Estimates from a network trained on simulations for known or invented materials.

Task: estimate the ML-r2SCAN result for Au13Ga4Pd3Y14 (P-4m2).
Answer: Debye temperature θ_D 208 K

Q: What does ML-r²SCAN+rVV10 give for Bi4TeO2 (R-3m)?
A: The Debye temperature θ_D is 162 K.

Task: estimate the ML-r2SCAN result for AsSc4 (I4/m).
Answer: Debye temperature θ_D 375 K

Q: What does ML-r2SCAN give for La3PdY4 (Pmm2)?
A: The Debye temperature θ_D is 197 K.

Q: What does ML-r2SCAN give for Al2Ge14PdRh7Sr7 (Pnma)?
A: The Debye temperature θ_D is 308 K.

Q: What does ML-r2SCAN give for Au21Ca8Cu4P12Pt7 (Cm)?
A: The Debye temperature θ_D is 213 K.

Q: What does ML-r²SCAN+rVV10 give for BeMgTe2 (P-4m2)?
A: The Debye temperature θ_D is 249 K.

Task: estimate the ML-r2SCAN result for Ge24In8La7Sc (I4mm).
Answer: Debye temperature θ_D 249 K

Q: What does ML-r2SCAN give for MgPt2ZnGa (P3m1)?
A: The Debye temperature θ_D is 260 K.

Q: What does ML-r2SCAN give for LaRuRhB2 (F222)?
A: The Debye temperature θ_D is 371 K.

Task: estimate the ML-r2SCAN result for CaCo14Ge6LaPd2 (Amm2).
Answer: Debye temperature θ_D 379 K

Q: What does ML-r²SCAN+U give for Cl8Co2Fe (Fmm2)?
A: The Debye temperature θ_D is 211 K.

Task: estimate the ML-r2SCAN result for Fe8Ta2W (C2/m).
Answer: Debye temperature θ_D 385 K

Task: estimate the ML-r2SCAN result for Mn3Zn (I4/mmm).
Answer: Debye temperature θ_D 392 K

Q: What does ML-r2SCAN give for CoNi8Pb2S2 (P4mm)?
A: The Debye temperature θ_D is 292 K.

Q: What does ML-r2SCAN give for Cd5Hg7 (C2/m)?
A: The Debye temperature θ_D is 104 K.

Task: estimate the ML-r2SCAN result for LaMgIrPb2O7 (Pbcm).
Answer: Debye temperature θ_D 338 K

Q: What does ML-r²SCAN+rVV10 give for F5Sn (C2/c)?
A: The Debye temperature θ_D is 252 K.

Task: estimate the ML-r2SCAN result for DyGe2Ru2V6W4 (I4/mmm).
Answer: Debye temperature θ_D 382 K

Q: What does ML-r2SCAN give for BaHfTe2 (P63/mmc)?
A: The Debye temperature θ_D is 210 K.

Task: estimate the ML-r2SCAN result for Sr2Cu3 (Cmce).
Answer: Debye temperature θ_D 224 K

Q: What does ML-r²SCAN+rVV10 give for InSb3 (Pm-3m)?
A: The Debye temperature θ_D is 163 K.

Task: estimate the ML-r²SCAN+U result for Ca2Mo2O10SiTi (C2/c).
Answer: Debye temperature θ_D 519 K

Q: What does ML-r2SCAN give for Pt4Si (P4/nmm)?
A: The Debye temperature θ_D is 271 K.

Q: What does ML-r2SCAN give for HfPd5Sc4 (P4/mmm)?
A: The Debye temperature θ_D is 279 K.

Task: estimate the ML-r²SCAN+rVV10 result for BiHf2 (I4/mmm).
Answer: Debye temperature θ_D 184 K

Q: What does ML-r2SCAN give for La3O7Os (Cmcm)?
A: The Debye temperature θ_D is 406 K.

Q: What does ML-r2SCAN give for Ba9Hf3K2O18Pb2 (P2)?
A: The Debye temperature θ_D is 300 K.

Task: estimate the ML-r2SCAN result for Au2Ba6GaIr (R3).
Answer: Debye temperature θ_D 113 K

Task: estimate the ML-r2SCAN result for Ag6BiSn9Zr15 (I4/mmm).
Answer: Debye temperature θ_D 296 K

Task: estimate the ML-r²SCAN+rVV10 result for C12H18SrN8O10 (C2).
Answer: Debye temperature θ_D 370 K

Task: estimate the ML-r2SCAN result for LuCrO3 (Pnma).
Answer: Debye temperature θ_D 541 K